Approximate values from a learned model for materials that may not exist (not first-principles results)

We ran ML-DFT-r2SCAN on Mg$_3$Fe/a-Al$_2$O$_3$ (remark: a learned potential made the glass) and found that its rigid work of separation is 1.51 J m⁻².

We ran ML-DFT-r2SCAN on crystalline Pt3Tc on amorphous SiO2 (remark: a learned potential made the glass) and found that its rigid work of separation is 0.72 J m⁻².

We ran ML-r²SCAN with hybrid band edges on a-LaO$_{1.29}$N$_{0.14}$ on an InAlAs$_2$ substrate (remark: a learned potential made the glass; this method failed a lab check) and found that its CBO (La$_1$O$_{1.29}$N$_{0.14}$ − InAlAs$_2$) is 1.46 eV.

We ran ML-DFT-HSE06 on rubidium cobalt trifluoride (Pm-3m) and found that its high-frequency relative permittivity is 2.37.

We ran ML-DFT-HSE06 on amorphous As89La11 oxynitride with 34% N (remark: a learned potential made the glass) and found that its estimated bandgap energy with band tails included is 3.34 eV.

When oxygen vacancy ($\mathrm{Vac_{O}}$) diffusion in V$_4$CaO$_8$ (Cm) (path: the easiest) is calculated with ML-r²SCAN on a learned potential's paths, the diffusion energy barrier is 0.68 eV.

We ran ML-r²SCAN and r²SCAN+rVV10 on PdHg$_2$Rb$_2$Br$_8$ (C2/m) and found that its high-frequency relative permittivity is 3.86.

When Cu$_4$Zn$_3$TbLa$_{16}$Sb$_2$ (I4/mmm) is calculated with ML-DFT-r2SCAN, the resistivity ρ at 300 K is 193 micro-ohm cm.